Machine-learning estimates, not calculations

We ran estimated r²SCAN+rVV10 on Cmcm Nb2B3(010) on Fm-3m Pt(110) and found that its work of separation per unit area is 5.67 J m-2.
When strontium telluride (100) with a ZrRh3 (110) overlayer is calculated with estimated r²SCAN+rVV10 (remark: this method failed a lab check: work of separation), the work of separation per unit area is 1.64 J m-2.
When ZrIr3 (111) with a Fe3Al2Si4 (010) overlayer is calculated with estimated r²SCAN+rVV10, the work of separation per unit area is 4.02 J m-2.
When rhombohedral molybdenum disulfide (0001) with a lead fluoride (111) overlayer is calculated with estimated r²SCAN+rVV10, the work of separation per unit area is 0.3 J m-2.
When zirconium dodecaboride (110) with a titanium nitride (100) overlayer is calculated with estimated r²SCAN+rVV10, the work of separation per unit area is 2.31 J m-2.
When Pm-3m RuAl(100) on I4/mmm WSi2(001) is calculated with estimated r²SCAN+rVV10, the work of separation per unit area is 6.11 J m-2.
We ran estimated r²SCAN+rVV10 on indium(I) iodide (010) with a ferroelectric orthorhombic hafnium oxide (110) overlayer and found that its work of separation per unit area is 0.83 J m-2.
We ran estimated r²SCAN+rVV10 on Pbca ZnAs(001) on I222 Ag2BaSnSe4(010) and found that its work of separation per unit area is 0.43 J m-2.
We ran estimated r²SCAN+rVV10 on K3OI (110) with a scandium(III) selenide (001) overlayer and found that its work of separation per unit area is 0.93 J m-2.
When yttrium nitride (100) with a Ti5Si4 (101) overlayer is calculated with estimated r²SCAN+rVV10 (remark: this method failed a lab check: work of separation), the work of separation per unit area is 1.51 J m-2.
When tungsten diselenide (0001) with a chrome carbide (100) overlayer is calculated with estimated r²SCAN+rVV10 (remark: this method failed a lab check: work of separation), the work of separation per unit area is 1.36 J m-2.
When CuPd(110) on TiB(101) (FeB structure) is calculated with estimated r²SCAN+rVV10 (remark: this method has passed no lab check, and failed one on pairs that react), the interface separation energy is 3.66 J m-2.
When P213 PdGa(100) on Pm-3m NiAl(110) is calculated with estimated r²SCAN+rVV10, the work of separation per unit area is 2.62 J m-2.
When Fm-3m Ag(111) on P4/mmm TaRu(101) is calculated with estimated r²SCAN+rVV10, the work of separation per unit area is 2.87 J m-2.
When LiTa3O8 (110) with an YGe3 (010) overlayer is calculated with estimated r²SCAN+rVV10 (remark: this method failed a lab check: work of separation), the work of separation per unit area is 1.61 J m-2.
We ran estimated r²SCAN+rVV10 on gadolinium titanate (100) with a barium bromide (100) overlayer and found that its work of separation per unit area is 0.8 J m-2.